Estimates, from a fitted model

Columns: ML-estimated electron affinity E_A [eV]; ML-estimated atomic volume Ω [Å³ per atom]; ML-estimated highest optical phonon frequency [cm⁻¹]; ML-estimated enthalpy of formation ΔH_f [eV/atom]
Sr3TmAg3As4: 2.87, 24.0, 211, -0.93
Rh2Se3 (R-3c): 4.98, 17.90, 272, -0.45
SnH5CaI3N2: 2.97, 21.4, 2329, -0.67
CoI3: 4.43, 33.9, 224, -0.26
H6InCBr3O (Pc): 3.16, 16.86, 3064, -0.57
CH6NOCl3: 2.51, 12.56, 3173, -0.59
H6CBr3NO: 2.96, 14.39, 3265, -0.51
MnSbH6Cl3N (Pm-3m): 3.13, 15.00, 2162, -0.67
Cs4NbH6N5: 0.46, 17.55, 2412, -0.51
SnH5CN2Cl3: 3.41, 15.35, 3040, -0.49
BiF6Hf2SeBr3 (Pnma): 3.78, 22.5, 558, -2.57
GeH5CBr3N2: 3.46, 16.69, 2931, -0.42
SiH6CBr3N: 2.39, 16.31, 2990, -0.55
Cs2Cd0.15Zn0.85Ge3Se8: 3.39, 30.9, 324, -0.74
SeF4 (selenium tetrafluoride): 3.70, 15.68, 756, -1.68